Output of a DFT surrogate (not calculations).

Calculations on intermetallic Sc2ZrLiCu (P4/mmm, no. 123) with ML-r2SCAN yield a free-carrier plasma frequency of 2.93 eV.
Calculations on the manganese mercury sulfide MnHg3S8 (P6_3/mmc, no. 194) with ML-r2SCAN yield a shear modulus of elasticity of 13.1 GPa.
Calculations on La2Ni2In3 (C2/m) with ML-r2SCAN yield a free-carrier plasma frequency of 3.37 eV.
Calculations on BaLa4Ti4O15 (P-3c1) with ML-r²SCAN+U yield a high-frequency relative permittivity of 5.39.
With ML-r2SCAN, we obtain for the sodium vanadium manganese hydride Na2VMnH6 (Fm-3m, no. 225) an electron effective mass m* of 1.13 m_e.
With ML-r²SCAN with HSE06 band edges, we obtain for YPt3 on F-terminated diamond(100) (remark: this method failed a lab check) an n-SBH of 0.84 eV.
With ML-r²SCAN+rVV10, we obtain for a bilayer of Li2Hf(OH)6 (remark: this method failed a lab check) a work of separation W_sep of 0.504 J/m^2.
Calculations on Ti0.77Te0.11Bi0.07Ge0.05O1.965 glass with ML-r²SCAN with HSE06's shift (remark: a learned potential made the glass; this method failed a lab check) yield a predicted Tauc gap energy ET of 3.81 eV.
Calculations on Bi2GaO4F (P4/mmm) with ML-r2SCAN yield a formation energy per atom of -1.70 eV per atom.
Calculations on C-doped W at 600 K with ML-r2SCAN yield a Gibbs free energy of grain boundary segregation of -2.84 eV.
With ML-r²SCAN+rVV10, we obtain for Rb6SrTlCuAu3Cl7 (P1, no. 1) a predicted Eg of 1.45 eV.
With ML-r2SCAN, we obtain for CsCr2SbPtO8 (Cc, no. 9) a formation energy per atom of -1.78 eV per atom.
Calculations on the lanthanum ruthenium antimonide La5Ru2Sb (I4/mcm, no. 140) with ML-r2SCAN yield a bulk modulus B0 of 52 GPa.
Calculations on bilayer HfNI (group 59) with ML-r²SCAN+rVV10 (remark: this method failed a lab check) yield a work of separation W_sep of 0.277 J/m^2.
Calculations on P-3m1 PtSe2(0001) on P-3m1 Er2O2Se(0001) with ML-r²SCAN+rVV10 (remark: this method failed a lab check) yield a W_sep of 0.45 J/m^2.
With ML-r²SCAN+rVV10, we obtain for Zr0.43Ta0.39Al0.18O2.105 glass (remark: a learned potential made the glass) an E of 118 GPa.
Calculations on trigonal BaSb2O6(10-12) covered by cubic ZrIr3(110) with ML-r²SCAN+rVV10 with HSE06 band edges (remark: this method failed a lab check) yield an n-SBH of 0.68 eV.
Calculations on the (10-2) facet of titanium vanadium sulfide TiVS3 (P2_1/m, no. 11) with ML-RPBE yield a S adsorption energy (RPBE) of 0.24 eV.
Calculations on Sr3ZnCr2O9 (P-3m1) with ML-r²SCAN+U yield a bulk modulus B0 of 162 GPa.
Calculations on the (110) facet of intermetallic ScMgCu4In2 (P4/mmm, no. 123) with ML-r2SCAN yield a surface energy γ of 1.24 J/m^2.
Calculations on CuCo2SiO5 (Cmc2_1, no. 36) with ML-r²SCAN+U and HSE06 yield a static dielectric constant κ of 9.7.
Calculations on a bilayer of SnSeS with ML-r²SCAN+rVV10 (remark: this method failed a lab check) yield a work of separation W_sep of 0.250 J/m^2.
With ML-r2SCAN, we obtain for Gd4Rh7Bi6 (Im-3m) a free-carrier plasma frequency of 2.41 eV.
Calculations on crystalline Nb3Hf in contact with Al2O3 with ML-r2SCAN (remark: a learned potential made the glass) yield an unrelaxed work of separation of 3.33 J/m^2.